{"formula": "BiTiO2N", "sg": "Pna2_1", "xc": "ML-DFT-r2SCAN", "ε∞ (r2SCAN)": 7.99}
{"formula": "NaSrGaO3", "sg": "Cc", "xc": "ML-DFT-r2SCAN", "ε∞ (r2SCAN)": 3.06}
{"formula": "Sn(OH)Br", "sg": "C2/m", "xc": "ML-DFT-r2SCAN", "ε∞ (r2SCAN)": 4.91}
{"formula": "SrCaSn2F12", "sg": "Pc", "xc": "ML-DFT-r2SCAN", "ε∞ (r2SCAN)": 2.12}
{"formula": "SrPbSe3", "sg": "Pnma", "xc": "ML-DFT-HSE06", "high-frequency dielectric constant ε∞": 11.3}
{"formula": "Sn(SO3)2", "sg": "P2_1/c", "xc": "ML-DFT-HSE06", "high-frequency dielectric constant ε∞": 2.94}
{"formula": "SrVF7", "sg": "P21/m", "xc": "ML-r²SCAN and HSE06", "high-frequency dielectric constant ε∞": 2.60}
{"formula": "Rb4Li4V3Br6F13", "sg": "Cm", "xc": "ML-DFT-HSE06", "high-frequency dielectric constant ε∞": 2.52}
{"formula": "Gd6SeO12", "sg": "R-3", "xc": "ML-HSE06, on the structure from r²SCAN", "high-frequency dielectric constant ε∞": 3.99}
{"formula": "YTa3O9", "sg": "P2_1", "xc": "ML-DFT-HSE06", "high-frequency dielectric constant ε∞": 4.52}
{"formula": "CsKAuBi", "sg": "Ama2", "xc": "ML-DFT-HSE06", "high-frequency dielectric constant ε∞": 7.48}
{"formula": "BaHf(AsO4)2", "sg": "C2/m", "xc": "ML-DFT-HSE06", "high-frequency dielectric constant ε∞": 2.91}